Estimated by a model fitted to DFT

| compound | method | remark | ideal work of separation [J/m²] |
|---|---|---|---|
| Pt (111) [Fm-3m] on Sr2NI (10-14) [R-3m] | ML-r²SCAN+rVV10 | this method failed a lab check: work of separation | 1.5 |
| Nb3Sn (100) [Pm-3n] on SrO (100) [Fm-3m] | ML-r²SCAN+rVV10 | this method failed a lab check: work of separation | 1.6 |
| Ta (100) [Im-3m] on PtSn2 (110) [Fm-3m] | ML-r²SCAN+rVV10 | - | 3 |
| TaP (001) [I41md] on Co (111) [Fm-3m] | ML-r²SCAN+rVV10 | - | 4.5 |
| Ag2O (100) [Pn-3m] on Ge (111) [Fd-3m] | ML-r²SCAN+rVV10 | - | 2.3 |
| Pnma MoGe2(001) on P63/m Ti3Se4(10-10) | ML-r²SCAN+rVV10 | - | 1.8 |
| Sn (100) [I41/amd] on TmMg (110) [Pm-3m] | ML-r²SCAN+rVV10 | - | 2.2 |
| Pnma LaInO3(100) on P42/mnm SnO2(100) | ML-r²SCAN+rVV10 | - | 2 |
| MgPd (110) [Pm-3m] on GaAs (110) [F-43m] | ML-r²SCAN+rVV10 | this method failed a lab check: work of separation | 1.6 |
| TaO2 (100) [P42/mnm] on Cr2O3 (0001) [R-3c] | ML-r²SCAN+rVV10 | this method failed a lab check: work of separation | 0.9 |
| RuAl (110) [Pm-3m] on SrF2 (110) [Fm-3m] | ML-r²SCAN+rVV10 | this method failed a lab check: work of separation | 0.6 |
| CuAl2 (110) [I4/mcm] on PbSe (111) [Fm-3m] | ML-r²SCAN+rVV10 | this method failed a lab check: work of separation | 0.8 |
| TiAl3 (001) [I4/mmm] on Nb3Pt (110) [Pm-3n] | ML-r²SCAN+rVV10 | - | 4.1 |
| Fm-3m LaS(100) on Im-3m V(100) | ML-r²SCAN+rVV10 | - | 2 |
| Ta2Ni (110) [I4/mcm] on RbCaF3 (110) [Pm-3m] | ML-r²SCAN+rVV10 | this method failed a lab check: work of separation | 1.3 |
| HfO2 (10-1) [P21/c] on Ca3VN3 (100) [Cmcm] | ML-r²SCAN+rVV10 | - | 1.5 |
| CuAlTe2 (110) [I-42d] on Si (111) [Fd-3m] | ML-r²SCAN+rVV10 | - | 1.6 |
| Ta2GaC (0001) [P63/mmc] on BP (111)B [F-43m] | ML-r²SCAN+rVV10 | this method failed a lab check: work of separation | 3.8 |
| Zr3Ge (100) [P42/n] on YB12 (100) [Fm-3m] | ML-r²SCAN+rVV10 | - | 4.9 |
| I4/mmm WSi2(001) on Pnnm CaCl2(100) | ML-r²SCAN+rVV10 | this method failed a lab check: work of separation | 0.5 |
| Fe4N (100) [Pm-3m] on Zr2Ni (101) [I4/mcm] | ML-r²SCAN+rVV10 | - | 4.2 |
| Ir (100) [Fm-3m] on TiNiSn (110) [F-43m] | ML-r²SCAN+rVV10 | this method failed a lab check: work of separation | 5.1 |
| Ti6O (10-10) [P-31c] on Ta (110) [Im-3m] | ML-r²SCAN+rVV10 | - | 4.2 |
| SiC2N4 (110) [Pn-3m] on AlP (110) [F-43m] | ML-r²SCAN+rVV10 | - | 0.5 |
| Pm-3n Cr3Si(100) on Fm-3m TaN(100) | ML-r²SCAN+rVV10 | - | 4.4 |
| TiSi (210) [Pnma] on Ag (111) [Fm-3m] | ML-r²SCAN+rVV10 | - | 2 |
| HfGe2 (010) [Cmcm] on Cr2AlC (0001) [P63/mmc] | ML-r²SCAN+rVV10 | - | 4.3 |
| SrMg (100) [Pm-3m] on TaP (001) [I41md] | ML-r²SCAN+rVV10 | - | 2.9 |
| Ni (111) on a MnP-structured PtSi (111) substrate | ML-r²SCAN+rVV10 | this method has passed no lab check, and failed one on pairs that react | 3.5 |
| Be(0001) on TiSi2(010) (C54 structure) | ML-r²SCAN+rVV10 | this method has passed no lab check, and failed one on pairs that react | 2.6 |
| Ni (001) on a shcherbinaite-structured V2O5 (001) substrate | ML-r²SCAN+rVV10 | this method failed a lab check: a work of adhesion's change between two substrates | 1.3 |
| Ti (10-10) [P63/mmc] on BaTiO3 (210) [P4mm] | ML-r²SCAN+rVV10 | this method failed a lab check: work of separation | 3 |